# Estimates from a network trained on simulations for possibly hypothetical materials (not simulated directly)

[ML-r²SCAN+rVV10 and r²SCAN] MgMn₄Se₅ (space group #160): sum of IR intensities = 1785 km/mol
[ML-r²SCAN+rVV10] SiC(111)B (F4̄3m)/SnO₂(110) (P4₂/mnm) junction, lattice match 2: interface dipole potential = -0.3 eV
[ML-r²SCAN+U] CoNiO₆Sm₂ (space group #12) (remark: 4f moments left out): relative change in magnetic moment per unit volumetric strain, (dM/M)/(dV/V) = 0.6
[ML-r²SCAN+U shifted to the HSE06 gap] AcCa₂Cs₉Fe₆O₁₇ (space group #72): RI at 589 nm (along c) = 1.9
[ML-r²SCAN] Al₃Mo₂Sn₃ (space group #47): v_F,rms = 5.1 ×10⁵ m/s
[ML-r²SCAN] Ir₃La₃Si₇ (space group #38): imaginary part of the interband dielectric function at 0.5 eV = 58
[ML-r²SCAN+rVV10] CdGeLi₂Te₄ (space group #121): spin-orbit-corrected formation energy per atom = -0.6 eV/atom
[ML-r²SCAN+rVV10] Cs₃KS₂ (space group #115): atomization energy per atom = 2.8 eV/atom
[ML-r²SCAN+rVV10 shifted to the HSE06 gap] AtNa₃O (space group #194): optical birefringence (λ → ∞) = 0.014
[ML-r²SCAN] N₄WZn₃ (space group #31), at T = 300 K: heat-capacity-weighted anharmonic phonon linewidth as a percentage of frequency = 0.9
[ML-r²SCAN] CaLa₃Zn (space group #221): ρ·λ = 23 ×10⁻¹⁶ Ω m²
[ML-r²SCAN] Ga₃Ge₂Y₃ (space group #63): K/μ = 1.7